Estimates for ideal, clean interfaces

ML-r²SCAN+rVV10 gives Sn(100) [I4₁/amd] deposited on IrSi(101) [Pnma] a work per unit area to separate the interface into two free surfaces of 1.87 J/m2. ML-r²SCAN+rVV10 gives I4/mmm In(001) on Pnma SnS(100) (remark: this method failed a lab check: work of separation) a work per unit area to separate the interface into two free surfaces of 0.45 J/m2. ML-r²SCAN+rVV10 predicts that R-3m PdCoO2(0001) on I41/a ZrGeO4(001) (remark: this method failed a lab check: work of separation) has a work per unit area to separate the interface into two free surfaces of 2.15 J/m2. ML-r²SCAN+rVV10 predicts that NbC(100) [Fm-3m] deposited on GeO₂(100) [P4₂/mnm] (remark: this method failed a lab check: work of separation) has a work per unit area to separate the interface into two free surfaces of 1.3 J/m2. ML-r²SCAN+rVV10 predicts that Im-3m V(110) on Pm-3m RuAl(100) has a work per unit area to separate the interface into two free surfaces of 6.53 J/m2. ML-r²SCAN+rVV10 predicts that NaHF₂(11-20) [R-3m] deposited on C(110) [Fd-3m] has a work per unit area to separate the interface into two free surfaces of 0.79 J/m2. ML-r²SCAN+rVV10 predicts that the NiAl(110)/W₂C(101) interface (remark: this method has passed no lab check, and failed one on pairs that react) has a reversible work per unit area to separate the interface into two free surfaces of 3.16 J/m2. ML-r²SCAN+rVV10 gives Ta(110) [Im-3m] deposited on LaGa₂(10-12) [P6/mmm] a work per unit area to separate the interface into two free surfaces of 2.84 J/m2.